formula & functional & remark & electron barrier [eV] \\
\hline
cubic LaPd3(111) on a tetragonal MgSiAs2(100) substrate & ML-r2SCAN+rVV10 with HSE06 band edges & this method failed a lab check & 0.9 \\
rhombohedral NiS(11-20) on a cubic ZnS(111)A substrate, lattice match 3 & ML-r2SCAN+rVV10 with HSE06 band edges & this method failed a lab check & 2.2 \\
hexagonal NbB2(0001) on a tetragonal GeO2(100) substrate & ML-r2SCAN+rVV10 with HSE06 band edges & this method failed a lab check & 0.0 \\
monoclinic Co2Al9(101) on a hexagonal MoTe2(0001) substrate & ML-r2SCAN+rVV10 with HSE06 band edges & this method failed a lab check & 0.4 \\
cubic Cr(110) on a tetragonal KN3(100) substrate & ML-r2SCAN+rVV10 with HSE06 band edges & this method failed a lab check & 1.9 \\
rhombohedral Pt2Te3(0001) on a tetragonal CdSnP2(110) substrate & ML-r2SCAN+rVV10 with HSE06 band edges & this method failed a lab check & 0.5 \\
cubic Au(110) on a tetragonal AgLaOS(001) substrate & ML-r2SCAN+rVV10 with HSE06 band edges & this method failed a lab check & 1.7 \\
cubic Rh(110) on a rhombohedral KPrTe2(10-14) substrate, lattice match 2 & ML-r2SCAN+rVV10 with HSE06 band edges & this method failed a lab check; 4f levels left out & 0.6 \\
hexagonal Er(10-11) on a tetragonal Ba2OTe(001) substrate & ML-r2SCAN+rVV10 with HSE06 band edges & this method failed a lab check; 4f levels left out & -0.1 \\
P-6m2 MoC(10-10) on P-3m1 La2O3(0001) & ML-r2SCAN+rVV10 with HSE06 band edges & this method failed a lab check & 2.6 \\
Fm-3m Cu(110) on C2/m Zn2V2O7(111) & ML-r2SCAN+rVV10 with HSE06 band edges & this method failed a lab check & 0.4 \\
trigonal Ti2O(0001) on a cubic Y3Al5O12(100) substrate & ML-r2SCAN+rVV10 with HSE06 band edges & this method failed a lab check & 1.4 \\
cubic YRh2(100) on a tetragonal PbTiO3(100) substrate & ML-r2SCAN+rVV10 with HSE06 band edges & this method failed a lab check & 0.3 \\
orthorhombic V2C(110) on a hexagonal ZnS(0001)A substrate & ML-r2SCAN+rVV10 with HSE06 band edges & this method failed a lab check & 1.2 \\
cubic Au(100) on an orthorhombic Sr2PdO3(001) substrate & ML-r2SCAN+rVV10 with HSE06 band edges & this method failed a lab check & 1.0 \\
tetragonal Nb5Si3(100) on a rhombohedral RbSmSe2(11-20) substrate & ML-r2SCAN+rVV10 with HSE06 band edges & this method failed a lab check; 4f levels left out & 0.4 \\
Fm-3m Co2FeGa(100) on I41/amd YVO4(110) & ML-r2SCAN+rVV10 with HSE06 band edges & this method failed a lab check & 0.5 \\
cubic Ta(110) on a tetragonal Ag2BaGeS4(001) substrate & ML-r2SCAN+rVV10 with HSE06 band edges & this method failed a lab check & 0.9 \\
I4/mmm MoSi2(001) on C2/m HgCdO2(11-1) & ML-r2SCAN+rVV10 with HSE06 band edges & this method failed a lab check & 0.0 \\
hexagonal WC(10-11) on a rhombohedral CdCl2(0001) substrate & ML-r2SCAN+rVV10 with HSE06 band edges & this method failed a lab check & 0.3 \\
cubic LiGa(110) on a cubic Sr3BiN(110) substrate & ML-r2SCAN+rVV10 with HSE06 band edges & this method failed a lab check & 0.7 \\
rhombohedral Sb(0001) on an orthorhombic Cu3AsS4(010) substrate & ML-r2SCAN+rVV10 with HSE06 band edges & this method failed a lab check & 0.2 \\
cubic Co2MnSi(110) on a cubic BP(100) substrate & ML-r2SCAN+rVV10 with HSE06 band edges & this method failed a lab check & 1.2 \\
TaN(10-10) (P-6m2) on a cubic Cs2PbCl6(100) substrate & ML-r2SCAN+rVV10 with HSE06 band edges & this method failed a lab check & 1.2 \\